Estimates, from a fitted model

The ML-estimated atomic volume of TiSnP [Fddd] has a value of 16.98 Å^3.
The ML-estimated highest zone-center phonon frequency of TbTe2.82Se0.18 has a value of 209 cm⁻¹.
The ML-estimated coefficient of linear thermal expansion of WPtSn has a value of 7.9 10⁻⁶/K.
The ML-estimated band gap of SiO<sub>1.96</sub>S<sub>0.04</sub> has a value of 7.26 eV.
The ML-estimated enthalpy of formation ΔH_f of V<sub>9</sub>Al<sub>4</sub> has a value of -0.23 eV/atom.
The ML-estimated band gap of SiIrSb has a value of 0.48 eV.
The ML-estimated enthalpy of formation ΔH_f of Si<sub>6</sub>P has a value of -0.08 eV/atom.
The ML-estimated optical refractive index of CuH<sub>4</sub>WO<sub>6</sub> has a value of 1.82.
The ML-estimated band gap of NiGe<sub>3</sub>O<sub>4</sub> has a value of 2.45 eV.
The ML-estimated band gap of P<sub>0.4</sub>N<sub>0.6</sub> has a value of 3.29 eV.
The ML-estimated atomic volume of Ho2MgMn3Ni12O22 has a value of 10.27 Å^3.
The ML-estimated lattice constant a of KInCr<sub>4</sub>O<sub>8</sub> (F-43m, cubic) has a value of 10.3 ångströms.
The ML-estimated Poisson coefficient of Ti<sub>1.6</sub>Sn<sub>0.4</sub>CS has a value of 0.27.
The ML-estimated band gap of KPS<sub>3</sub> has a value of 2.64 eV.
The ML-estimated band gap of Eu<sub>0.9</sub>Ca<sub>0.1</sub>Zn<sub>2</sub>As<sub>2</sub> has a value of 1.18 eV.
The ML-estimated Debye temperature of Y3Lu3Ga4O15 has a value of 471 K.